These calculated values have been blurred a little, so none is exact.

Density functional theory with approximate r2SCAN+rVV10 puts the ideal work of separation for R-3m RbLaSe2(10-11) on P-4m2 InGaAs2(100) [zincblende (110)] at 0.69 J m⁻².
In this work, the ideal work of separation for P42/mnm RuO2(100) on Pm-3m CsPbCl3(110) (remark: this method failed a lab check: work of separation) at the approximate r2SCAN+rVV10 level is about 1.02 J m⁻².
With approximate r2SCAN+rVV10, the ideal work of separation for R-3m Ba3Nb2O8(01-12) on P2/c InTaO4(11-1) is 1.04 J m⁻².
For the ideal work of separation of Fm-3m copper(111)/R-3m PtCoO2(0001), approximate r2SCAN+rVV10 yields 4.70 J m⁻².
Next is zirconium monosilicide (210) covered by nickel(111) (remark: this method failed its lab check), where approximate r2SCAN+rVV10 puts the ideal work of separation at 4.06 J m⁻².
The predicted ideal work of separation for Pd(001) on MoB(110) (α-MoB structure), using approximate r2SCAN+rVV10, is 4.30 J m⁻².
As for sodium fluoride (001) covered by titanium(0001) (remark: this method failed a lab check: a work of adhesion's change between two substrates), the ideal work of separation with approximate r2SCAN+rVV10 comes out at 0.5 J m⁻².
The predicted ideal work of separation for Pa-3 zinc diselenide (100)/P4_2/mnm nickel fluoride (110), using approximate r2SCAN+rVV10, is about 0.54 J m⁻².
When Fm-3m lanthanum(111)/Fddd RuGa2(010) (remark: this method failed a lab check: work of separation) is treated with approximate r2SCAN+rVV10, the ideal work of separation is 2.92 J m⁻².
For Pm-3m HfRu(100) on Pnma NiSi(001), the ideal work of separation expected from approximate r2SCAN+rVV10 is about 5.11 J m⁻².
For Pbam Bi2Al4O9(010)/R-3m Bi2Te2S(0001), approximate r2SCAN+rVV10 gives the ideal work of separation as 0.33 J m⁻².
The entry for R-3m antimony telluride (0001)/I4/mmm strontium peroxide (001) records the approximate r2SCAN+rVV10 ideal work of separation as 0.1 J m⁻².
Result for C2/m Sr2Ru3O10(110)/Fm-3m sodium iodide (100) (remark: this method failed a lab check: work of separation), approximate r2SCAN+rVV10 level, ideal work of separation: about 0.32 J m⁻².
According to approximate r2SCAN+rVV10, the ideal work of separation for Fm-3m iridium(100)/Pnma antimony selenide (100) (remark: this method failed a lab check: work of separation) equals 2.81 J m⁻².
